Estimates for ideal, clean interfaces

I4/mcm CuAl2(110) on Cmcm Sr3Sn2O7(100) by estimated r2SCAN+rVV10 (remark: this method failed a lab check: work of separation) => work of separation per unit area 1.5 J m⁻²
MgB<sub>2</sub> (10-11) [P6/mmm] on Ni<sub>3</sub>Si (111) [Pm-3m] by estimated r2SCAN+rVV10 => work of separation per unit area 3.6 J m⁻²
Pm-3m YMg(110) on Pnma HfSi(001) by estimated r2SCAN+rVV10 => work of separation per unit area 2.4 J m⁻²
BiTi<sub>8</sub>O<sub>7</sub> (010) [Cmmm] on Sn (100) [I4<sub>1</sub>/amd] by estimated r2SCAN+rVV10 => work of separation per unit area 1.1 J m⁻²
CuAu (101) on an OsB<sub>2</sub> (210) (ruthenium diboride type) substrate by estimated r2SCAN+rVV10 (remark: this method has passed no lab check, and failed one on pairs that react) => interface separation energy 2.7 J m⁻²
I4/mcm Hf2Ge(211) on P63mc BeO(11-20) by estimated r2SCAN+rVV10 (remark: this method failed a lab check: work of separation) => work of separation per unit area 0.8 J m⁻²
Te (10-10) [P3<sub>1</sub>21] on RbNdO<sub>2</sub> (0001) [R-3m] by estimated r2SCAN+rVV10 => work of separation per unit area 0.5 J m⁻²
ThSe (100) [Fm-3m] on MoB<sub>2</sub> (10-11) [R-3m] by estimated r2SCAN+rVV10 => work of separation per unit area 3.1 J m⁻²
BaNbO<sub>3</sub> (100) [Pm-3m] on MgAu (100) [Pm-3m] by estimated r2SCAN+rVV10 => work of separation per unit area 1.4 J m⁻²
Pm-3m TbZn(111) on R-3m Sb2Te2Se(0001) by estimated r2SCAN+rVV10 (remark: this method failed a lab check: work of separation) => work of separation per unit area 2.3 J m⁻²
NbIr<sub>3</sub> (100) [Pm-3m] on CuAlSe<sub>2</sub> (101) [I-42d] by estimated r2SCAN+rVV10 (remark: this method failed a lab check: work of separation) => work of separation per unit area 2.4 J m⁻²
Pm-3m FeCo(110) on Pna21 ZnCl2(100) by estimated r2SCAN+rVV10 (remark: this method failed a lab check: work of separation) => work of separation per unit area 1.1 J m⁻²
P4/n SrBr2 (100) on Fm-3m Tl2PtCl6 (111) by estimated r2SCAN+rVV10 => work of separation per unit area 0.4 J m⁻²
Cd (0001) on a HfN (001) (rock salt type) substrate by estimated r2SCAN+rVV10 (remark: this method has passed no lab check, and failed one on pairs that react) => interface separation energy 1.6 J m⁻²
AgI (110) [F-43m] on HgCdTe<sub>2</sub> (100) [P-4m2] [zincblende (110)] by estimated r2SCAN+rVV10 => work of separation per unit area 0.6 J m⁻²
MgIn<sub>2</sub>S<sub>4</sub> (100) [Fd-3m] on Ca<sub>4</sub>Sb<sub>2</sub>O (001) [I4/mmm] by estimated r2SCAN+rVV10 => work of separation per unit area 0.7 J m⁻²